Properties predicted by machine learning for known or invented materials.

Formula & Space group & System & Theory & Remark & Result \\
\hline
Rb2VO(P2O7) & #19 & O interstitial (O_i), in the growth that favours it most & ML-r²SCAN with HSE06 band edges & further charges may be stable & E_form (E_F at midgap) 2.39 eV \\
GeTiO4 & #109 & H in an interstitial position (H_i) & an ML model of the study of a defect (r²SCAN, against HSE06's band edges, with one trapped carrier's self-interaction removed) & further charges may be stable & defect formation energy E_f (E_F at midgap, most favorable chemical potentials) -0.19 eV \\
Mg3ZnS4 & P-43m & Al on Mg's site, in the growth that favours it most & ML-r²SCAN with HSE06 band edges & further charges may be stable & E_form (E_F at midgap) -0.61 eV \\
indium nitride (InN) & #225 & N monovacancy (V_N), in the growth that favours it most & ML-r²SCAN with HSE06 band edges & further charges may be stable & E_form (E_F at midgap) -0.42 eV \\
CuZn2AsS2 & I-4m2 & interstitial H & an ML model of the study of a defect (r²SCAN, against HSE06's band edges) & further charges may be stable & defect formation energy E_f (E_F at midgap, most favorable chemical potentials) 1.65 eV \\
Ti2Ni2GaSb & #122 & W replacing Sb (W_Sb), in the growth that favours it most & ML-r²SCAN with HSE06 band edges & further charges may be stable & E_form (E_F at midgap) 2.47 eV \\
LuTa4Si3N9 & #1 & H in an interstitial position (H_i), in the growth that favours it most & ML-r²SCAN with HSE06 band edges & further charges may be stable & E_form (E_F at midgap) 1.20 eV \\
gallium(III) oxide (Ga2O3) & #167 & Au replacing Ga (Au_Ga), in the growth that favours it most & ML-r²SCAN with HSE06 band edges & further charges may be stable & E_form (E_F at midgap) 3.18 eV \\
ZnSeS2 & Ama2 & Zn vacancy, in the growth that favours it most & ML-r²SCAN with HSE06 band edges & further charges may be stable & E_form (E_F at midgap) 0.50 eV \\
magnesium antimonate (MgSb2O6) & #162 & F replacing O (F_O), in the growth that favours it most & ML-r²SCAN with HSE06 band edges & further charges may be stable & E_form (E_F at midgap) -0.01 eV \\
AlAsTe & Pca21 & As on Al's site, in the growth that favours it most & ML-r²SCAN with HSE06 band edges & further charges may be stable & E_form (E_F at midgap) 1.29 eV \\
Sr3P4 & #43 & O replacing P (O_P), in the growth that favours it most & ML-r²SCAN+rVV10 with HSE06 band edges & further charges may be stable & E_form (E_F at midgap) 1.88 eV \\
ordered Ga0.5Al0.5N & #26 & Zn replacing Ga (Zn_Ga), in the growth that favours it most & ML-r²SCAN with HSE06 band edges & further charges may be stable & E_form (E_F at midgap) 1.20 eV \\
WMoO6 & Amm2 & As on W's site & an ML model of the study of a defect (r²SCAN, against HSE06's band edges) & further charges may be stable & defect formation energy E_f (E_F at midgap, most favorable chemical potentials) 2.16 eV \\
Ca2BiF & #14 & O replacing F (O_F), in the growth that favours it most & ML-r²SCAN+rVV10 with HSE06 band edges & further charges may be stable & E_form (E_F at midgap) 0.30 eV \\
Li8N2S & I41md & C on N's site, in the growth that favours it most & ML-r²SCAN with HSE06 band edges & further charges may be stable & E_form (E_F at midgap) 2.04 eV \\